compound	symmetry	theory	DOS effective mass md* of the conduction band [m_0]
Tm₂GeO₅	Cc, no. 9	ML-r2SCAN	0.47
KNa2POSe3	Cm	ML-r2SCAN	0.49
P₁₆H₂₁ClNNb	P1̄, no. 2	ML-r2SCAN+rVV10	5.8
AgSb(SeO4)2	I41/amd	ML-r2SCAN	0.67
KCo(SeO₄)₂	P1̄, no. 2	ML-r2SCAN+U	10.9
RuS₂	Pa3̄, no. 205	ML-r2SCAN	0.52
O₂₀H₁₈Zr	P2₁/c, no. 14	ML-r2SCAN+rVV10	11.8
SrCu₂(PO₄)₂	P1̄, no. 2	ML-r2SCAN	18.8
Cu₂SnCl₆	R3̄, no. 148	ML-r2SCAN+rVV10	0.66
ordered K₆Mo₀.₅W₀.₅O₆	C2/c, no. 15	ML-r2SCAN	3.0
HfMnZn₅NiSe₉	P2₁2₁2₁, no. 19	ML-r2SCAN	5.1
KYbF4	I41/a	ML-r2SCAN	33
KIF2	P21/c	ML-r2SCAN+rVV10	1.79
CsTiPS5	P-1	ML-r2SCAN+rVV10	4.3
Cs₃Hg₄Bi₂B₉O₂₂	P2₁, no. 4	ML-r2SCAN	1.08
TlGeSeF	P4/nmm	ML-r2SCAN	0.60
K₄Ga₂P₄H₇O₁₈	P1, no. 1	ML-r2SCAN	1.02
Sm₃BeCrS₇	P6₃, no. 173	ML-r2SCAN	5.2
K₃Nb₂S₁₁	C2/c, no. 15	ML-r2SCAN+rVV10	6.2
Sr₂MnHfS₅	P4̄m2, no. 115	ML-r2SCAN+rVV10	0.73
BiTe₂Br₄	P1̄, no. 2	ML-r2SCAN+rVV10	2.7
K₆IrW₉C₂O₃₆	C2/c, no. 15	ML-r2SCAN	6.6
Cs₂Hg₃At₈	C2/m, no. 12	ML-r2SCAN+rVV10	0.30
C₅H₉VN₂O₈	C222₁, no. 20	ML-r2SCAN+rVV10	14.4